Crystal & Symmetry & Theory & Remark & Result \\
\hline
Tl(0001) on NbC(110) (rock salt structure) & - & ML-r²SCAN+rVV10 & this method failed a lab check & ideal work of separation (W_sep) 1.88 J m-2 \\
SrAg2GeTe2S2 & C2 & ML-r2SCAN meta-GGA & - & ε(0) 17.0 \\
amorphous As15Si7Te54S24 & - & ML-r²SCAN+D3 & a learned potential made the glass & form. energy -0.05 eV atom⁻¹ \\
monolayer α-In2Se3 (tetrahedral In down) on Al(110) & - & ML-r²SCAN+rVV10 & - & unrelaxed W_sep 0.71 J m-2 \\